Estimated by a model fitted to DFT

Crystal & Theory & Remark & Result \\
\hline
monoclinic Al2O3 (100) covered by ZnGeP2 (101) & surrogate r²SCAN+rVV10 & - & work of separation (WoS) 0.3 J/m² \\
Mo (110)/NiGe (111) & surrogate r²SCAN+rVV10 & this method has passed no lab check, and failed one on pairs that react & interfacial cleavage energy 4.1 J/m² \\
SiC2N4 (111) covered by cubic ZrO2 (111) & surrogate r²SCAN+rVV10 & - & work of separation (WoS) 1.3 J/m² \\
CsO (011) covered by Sr2NI (0001) & surrogate r²SCAN+rVV10 & - & work of separation (WoS) 0.2 J/m² \\
Cu3TaS4 (110) covered by NbPd3 (001) & surrogate r²SCAN+rVV10 & this method failed a lab check: work of separation & work of separation (WoS) 2 J/m² \\
TaB2 (0001) covered by TaC (100) & surrogate r²SCAN+rVV10 & - & work of separation (WoS) 4 J/m² \\
OsAl2 (101) covered by MoSi2 (110) & surrogate r²SCAN+rVV10 & this method failed a lab check: work of separation & work of separation (WoS) 3.2 J/m² \\
TaIrTe4 (001) covered by Rh (100) & surrogate r²SCAN+rVV10 & - & work of separation (WoS) 1.9 J/m² \\
Ni (110) covered by NbIr3 (100) & surrogate r²SCAN+rVV10 & - & work of separation (WoS) 4.9 J/m² \\
Pm-3m TiIr3(110) on Pm-3m ZrRu(110) & surrogate r²SCAN+rVV10 & - & work of separation (WoS) 5.3 J/m² \\
P4/mmm MnIr(110) on I4/m Ba2CaWO6(110) & surrogate r²SCAN+rVV10 & this method failed a lab check: work of separation & work of separation (WoS) 1.8 J/m² \\
MoN (11-20) covered by LaGa2 (0001) & surrogate r²SCAN+rVV10 & - & work of separation (WoS) 2.7 J/m² \\
P41212 TeO2(101) on Pnma SrCaSi(100) & surrogate r²SCAN+rVV10 & - & work of separation (WoS) 2.4 J/m² \\
P6/mmm YGa2(0001) on Immm Rb2PtS2(001) & surrogate r²SCAN+rVV10 & this method failed a lab check: work of separation & work of separation (WoS) 0.5 J/m² \\
Fm-3m CsF(100) on P-4m2 Ga2AsP(100) [zincblende (110)] & surrogate r²SCAN+rVV10 & - & work of separation (WoS) 0.2 J/m² \\
AgCuS (001) covered by PrH2 (111) & surrogate r²SCAN+rVV10 & this method failed a lab check: work of separation & work of separation (WoS) 1.9 J/m² \\
Cu (110) covered by V3B2 (201) & surrogate r²SCAN+rVV10 & - & work of separation (WoS) 3.9 J/m² \\
YH2 (111) covered by PdSb2 (110) & surrogate r²SCAN+rVV10 & - & work of separation (WoS) 1.6 J/m² \\
LaMg2 (110) covered by Y5Si3 (10-10) & surrogate r²SCAN+rVV10 & - & work of separation (WoS) 2.4 J/m² \\
K2S (110) covered by Ta3N5 (001) & surrogate r²SCAN+rVV10 & - & work of separation (WoS) 1.3 J/m² \\
rhombohedral LaAlO3 (10-14) covered by AcH2 (110) & surrogate r²SCAN+rVV10 & this method failed a lab check: work of separation & work of separation (WoS) 1.2 J/m² \\
P6/mmm HfB2(0001) on I4/mcm CoSn2(100) & surrogate r²SCAN+rVV10 & - & work of separation (WoS) 3 J/m² \\
PtGe (011) covered by Y4C5 (100) & surrogate r²SCAN+rVV10 & - & work of separation (WoS) 2.3 J/m² \\
hexagonal GaN (0001)A covered by AgScO2 (0001) & surrogate r²SCAN+rVV10 & - & work of separation (WoS) 1.8 J/m² \\
ZnTe (100) covered by BaNb4O6 (001) & surrogate r²SCAN+rVV10 & this method failed a lab check: work of separation & work of separation (WoS) 1.1 J/m² \\
P41212 TeO2(101) on Fmmm Rb2P3(001) & surrogate r²SCAN+rVV10 & - & work of separation (WoS) 0.6 J/m² \\
MgAs4 (100) covered by LaPt2 (100) & surrogate r²SCAN+rVV10 & this method failed a lab check: work of separation & work of separation (WoS) 2.4 J/m² \\
F-43m AlP(110) on Fm-3m KH(100) & surrogate r²SCAN+rVV10 & - & work of separation (WoS) 0.5 J/m² \\
P63/mmc AuSn(10-11) on Fm-3m Ac(111) & surrogate r²SCAN+rVV10 & - & work of separation (WoS) 2.5 J/m² \\
Au (111)/Y2SiO5 (001) & surrogate r²SCAN+rVV10 & this method failed a lab check: a work of adhesion's change between two substrates & interfacial cleavage energy 0.8 J/m² \\
YNi2 (100) covered by Zr2Ni (101) & surrogate r²SCAN+rVV10 & - & work of separation (WoS) 3.6 J/m² \\
SrBi2O4 (100) covered by Au (111) & surrogate r²SCAN+rVV10 & this method failed a lab check: work of separation & work of separation (WoS) 0.6 J/m² \\